Surrogate-model predictions

According to surrogate r2SCAN+rVV10, Pm-3m LaSn3(110) on P4mm BaTiO3(100) (remark: this method failed a lab check: work of separation) has a work of separation of 1.4 J/m². According to surrogate r2SCAN+rVV10, the cesium lead chloride (100)/PZT 50/50 (110) [perovskite (100)] interface has a work of separation of 1.1 J/m². At the surrogate r2SCAN+rVV10 level, Fddd TiGe2(111) on P21/c TaON(111) (remark: this method failed a lab check: work of separation) shows a work of separation of 1 J/m². According to surrogate r2SCAN+rVV10, the La$_{4}$Ti$_{3}$O$_{12}$ (10$\bar{1}$4)/gadolinium tantalate (001) interface has a work of separation of 1.6 J/m². According to surrogate r2SCAN+rVV10, the tungsten disulfide (0001)/calcium chloride (100) interface has a work of separation of 0.2 J/m². At the surrogate r2SCAN+rVV10 level, the tantalum diboride (10$\bar{1}$1)/MgAl$_{2}$C$_{2}$ (0001) interface (remark: this method failed a lab check: work of separation) shows a work of separation of 1.7 J/m². According to surrogate r2SCAN+rVV10, the magnesium (0001)/N-terminated ε-TaN-type tantalum nitride (11$\bar{2}$1) interface (remark: this method has passed no lab check, and failed one on pairs that react) has a work of separation of 2.2 J/m². According to surrogate r2SCAN+rVV10, the iridium (111)/titanium monosilicide (210) interface (remark: this method has passed no lab check, and failed one on pairs that react) has a work of separation of 4.6 J/m². According to surrogate r2SCAN+rVV10, the calcium (111)/boron arsenide (110) interface (remark: this method failed a lab check: work of separation) has a work of separation of 1.9 J/m². At the surrogate r2SCAN+rVV10 level, the cadmium oxide (100)/zinc antimonate (100) interface shows a work of separation of 0.8 J/m². At the surrogate r2SCAN+rVV10 level, the gallium (010)/Re-terminated rhenium diboride (0001) interface (remark: this method has passed no lab check, and failed one on pairs that react) shows a work of separation of 3.6 J/m². At the surrogate r2SCAN+rVV10 level, Pm-3m ScPd3(100) on I4/mmm In(101) shows a work of separation of 2.9 J/m². At the surrogate r2SCAN+rVV10 level, the niobium phosphide (001)/barium disilicate (100) interface (remark: this method failed a lab check: work of separation) shows a work of separation of 0.7 J/m². At the surrogate r2SCAN+rVV10 level, the cesium bromide (100)/zinc gallate (100) interface shows a work of separation of 0.9 J/m². At the surrogate r2SCAN+rVV10 level, the Ti$_{3}$O (0001)/lithium niobite (0001) interface (remark: this method failed a lab check: work of separation) shows a work of separation of 1.1 J/m². According to surrogate r2SCAN+rVV10, the iron platinum (001)/cobalt digermanide (110) interface has a work of separation of 4.1 J/m². At the surrogate r2SCAN+rVV10 level, the CuMnAs (100)/tantalum ditelluride (20$\bar{1}$) interface shows a work of separation of 1 J/m². According to surrogate r2SCAN+rVV10, the rhenium (0001)/osmium (10$\bar{1}$1) interface has a work of separation of 6.8 J/m². According to surrogate r2SCAN+rVV10, the gold (111)/ThRh$_{3}$ (111) interface has a work of separation of 3.2 J/m². At the surrogate r2SCAN+rVV10 level, Fm-3m Pd(111) on I4/m Ti5Te4(110) shows a work of separation of 2.5 J/m². At the surrogate r2SCAN+rVV10 level, the iridium oxide (100)/LaRh$_{2}$ (110) interface shows a work of separation of 4 J/m². According to surrogate r2SCAN+rVV10, the Ru$_{5}$Si$_{3}$ (010)/sodium nitrate (10$\bar{1}$4) interface (remark: this method failed a lab check: work of separation) has a work of separation of 0.7 J/m². According to surrogate r2SCAN+rVV10, the NbRu (110)/LaCu$_{2}$ (10$\bar{1}$1) interface has a work of separation of 3.3 J/m². At the surrogate r2SCAN+rVV10 level, the V$_{3}$B$_{2}$ (201)/YGe (111) interface shows a work of separation of 3.1 J/m².